Estimated by a model fitted to DFT

R-3 Mo3Te4(10-11) on P63/mmc GaS(0001) was studied in surrogate r2SCAN+rVV10 (remark: this method failed a lab check: work of separation), where its work of separation per unit area equals 0.21 J m-2.
P6_3/mmc Ti3Al(0001) grown on P6/mmm LaCu2(0001) was studied in surrogate r2SCAN+rVV10, where its work of separation per unit area equals 3.45 J m-2.
Within surrogate r2SCAN+rVV10, Fm-3m Al(111) grown on Pm-3m BaMoO3(110) is found to have a work of separation per unit area of 1.39 J m-2.
Pnma Cr3C2(001) grown on Fm-3m NaCl(100) was studied in surrogate r2SCAN+rVV10 (remark: this method failed a lab check: work of separation), where its work of separation per unit area equals 0.53 J m-2.
Within surrogate r2SCAN+rVV10, P6_3/mmc V2AlC(0001) grown on Pm-3m LaB6(111) is found to have a work of separation per unit area of 3.97 J m-2.
Fm-3m Al(100) grown on I-42d ZnSiAs2(110) was studied in surrogate r2SCAN+rVV10 (remark: this method failed a lab check: work of separation), where its work of separation per unit area equals 1.15 J m-2.
Within surrogate r2SCAN+rVV10, Fm-3m AgCl(100) grown on Fm-3m SnF3(100) is found to have a work of separation per unit area of 0.32 J m-2.
Within surrogate r2SCAN+rVV10, Fd-3m Bi2Ir2O7(110) grown on Cmc2_1 BaZnF4(010) (remark: this method failed a lab check: work of separation) is found to have a work of separation per unit area of 0.68 J m-2.
Within surrogate r2SCAN+rVV10, Hf(0001) on a TaC(110) substrate (remark: this method has passed no lab check, and failed one on pairs that react) is found to have an interface separation energy of 5.19 J m-2.
Fm-3m MgSe(100) grown on Fd-3m Si(111) was studied in surrogate r2SCAN+rVV10, where its work of separation per unit area equals 1.13 J m-2.
Within surrogate r2SCAN+rVV10, Immm Nb3B4(101) on P-3m1 PtSe2(0001) is found to have a work of separation per unit area of 1.78 J m-2.
Within surrogate r2SCAN+rVV10, P6/mmm YGa2(10-11) grown on Fd-3m ScNi2(110) is found to have a work of separation per unit area of 3.17 J m-2.